Surrogate-model predictions

| Crystal | Functional | Remark | W_sep [J/m2] |
|---|---|---|---|
| Cmcm ZrSi(001) on R-3m LaSb5O12(10-14) | surrogate r2SCAN+rVV10 | this method failed a lab check: work of separation | 2.52 |
| P63/mmc Zr3Al3C5(0001) on P-3m1 CaI2(0001) | surrogate r2SCAN+rVV10 | this method failed a lab check: work of separation | 0.29 |
| δ-Ni2Si(001)/hexagonal Pt2Ge(11-21) | surrogate r2SCAN+rVV10 | - | 3.24 |
| P4/mbm V3B2(100) on P-3m1 Ag2BaS2(10-11) | surrogate r2SCAN+rVV10 | this method failed a lab check: work of separation | 2.27 |
| L21 Co2FeAl(110)/hexagonal Ru(0001) | surrogate r2SCAN+rVV10 | - | 5.25 |
| L10 MnPt(001)/P-AuBr(001) | surrogate r2SCAN+rVV10 | this method failed a lab check: work of separation | 1.11 |
| CuPd(110)–YB-ended YB2(11−21) interface | surrogate r2SCAN+rVV10 | this method has passed no lab check, and failed one on pairs that react | 3.57 |
| Pnnm NiSb2(010) on Cmc21 Bi2SiO5(110) | surrogate r2SCAN+rVV10 | this method failed a lab check: work of separation | 0.84 |
| F-43m CuI(100) on Pm-3m RbMnF3(100) | surrogate r2SCAN+rVV10 | - | 0.42 |
| cubic CoSi(100)/tetragonal BaO2(110) | surrogate r2SCAN+rVV10 | this method failed a lab check: work of separation | 1.59 |
| I41/amd YSi2(001) on R-3m KPrS2(10-14) | surrogate r2SCAN+rVV10 | this method failed a lab check: work of separation | 0.63 |
| trigonal TiTe2(0001)/hexagonal K3As(0001) | surrogate r2SCAN+rVV10 | this method failed a lab check: work of separation | 0.51 |
| tetragonal Ba2PbO4(001)/cubic GeTe(111) | surrogate r2SCAN+rVV10 | - | 1.2 |
| I4/mmm NbPd3(101) on I4/mcm Mo5Si3(100) | surrogate r2SCAN+rVV10 | - | 4.71 |
| P21/c HfO2(11-1) on Cmcm InI(010) | surrogate r2SCAN+rVV10 | - | 0.54 |
| cubic TbHg(100)/orthorhombic MgSiN2(010) | surrogate r2SCAN+rVV10 | this method failed a lab check: work of separation | 2.91 |
| orthorhombic Fe3C(010)/orthorhombic Ca2SiO4(100) | surrogate r2SCAN+rVV10 | this method failed a lab check: work of separation | 0.98 |
| I4/m Ta4N5(100) on I4/mmm La2O2Te(101) | surrogate r2SCAN+rVV10 | this method failed a lab check: work of separation | 1.4 |
| orthorhombic Ir3Si4(100)/tetragonal AlInP2(100) [zincblende (110)] | surrogate r2SCAN+rVV10 | this method failed a lab check: work of separation | 1.85 |
| P4/nmm ZrSiS(001) on Pbca HfO2(001) | surrogate r2SCAN+rVV10 | this method failed a lab check: work of separation | 1.19 |
| Ca(111)–diamond-type C(110) interface | surrogate r2SCAN+rVV10 | this method failed its lab check | 3.07 |
| tetragonal MnAl(001)/cubic SrMg(100) | surrogate r2SCAN+rVV10 | - | 2.21 |
| tetragonal Ti4O5(100)/hcp Tl(10-10) | surrogate r2SCAN+rVV10 | - | 1.14 |
| tetragonal Ca4As2O(001)/trigonal Te(10-10) | surrogate r2SCAN+rVV10 | - | 0.78 |